# Values estimated by a neural network for possibly hypothetical materials (not first-principles results)

With ML-r2SCAN+rVV10, we obtain for AgBe2GaSe4 (silver beryllium gallium selenide) [I-42m] (T = 300 K) a phonon thermal conductivity of the isotopically pure crystal of 6 W m⁻¹ K⁻¹.
Calculations on the Mn-Sn-Bi compound Mn3SnBi [R-3m] with ML-DFT (r2SCAN) yield a predicted energy band gap of 0.0 eV.
With ML-DFT (r2SCAN), we obtain for amorphous 79.8HfO2·15.6Al2O3·4.6SiO2 (remark: a learned potential made the glass) a dielectric constant κ (static) of 16.
With ML-DFT (r2SCAN), we obtain for Zr2B5 (zirconium boride) [C2/c] a bulk modulus B of 223 GPa.